Estimates for ideal, clean interfaces

formula	functional	remark	result
P21/m Nb2Se3(10-1) on Pnna GeAsSe(001)	ML-predicted r²SCAN+rVV10	this method failed a lab check: work of separation	work of interfacial separation 0.3 J/m^2
cubic Ba3SnO(100)/orthorhombic TiSi(001) interface	ML-predicted r²SCAN+rVV10	-	work of interfacial separation 1.5 J/m^2
cubic Fe(111)/orthorhombic SrGd2O4(100) interface	ML-predicted r²SCAN+rVV10	this method failed a lab check: work of separation	work of interfacial separation 1 J/m^2
NiAl(110) on a Ta-ended Ta2N(10−11) (ε-Fe2N type) substrate	ML-predicted r²SCAN+rVV10	this method has passed no lab check, and failed one on pairs that react	work of separation (WoS) 4 J/m^2
P63/mmc Be(10-11) on Fd-3m PrPt2(111)	ML-predicted r²SCAN+rVV10	-	work of interfacial separation 3.1 J/m^2
cubic Fe4N(100)/cubic HfW2(100) interface	ML-predicted r²SCAN+rVV10	-	work of interfacial separation 5.3 J/m^2
P63/mmc Zr(10-10) on Fm-3m Th(110)	ML-predicted r²SCAN+rVV10	-	work of interfacial separation 2.6 J/m^2
cubic VH2(110)/cubic MgSe(100) interface	ML-predicted r²SCAN+rVV10	this method failed a lab check: work of separation	work of interfacial separation 0.8 J/m^2
P-6m2 MoP(10-10) on I4/mcm Pt3Ge(112)	ML-predicted r²SCAN+rVV10	-	work of interfacial separation 3 J/m^2
cubic ZrB12(100)/C15 ZrW2(110) interface	ML-predicted r²SCAN+rVV10	-	work of interfacial separation 5.6 J/m^2
Pb(111) on a Si-ended W5Si3(110) (W5Si3 type) substrate	ML-predicted r²SCAN+rVV10	this method has passed no lab check, and failed one on pairs that react	work of separation (WoS) 1.1 J/m^2
I41md TaP(101) on R-3m Bi(0001)	ML-predicted r²SCAN+rVV10	-	work of interfacial separation 1 J/m^2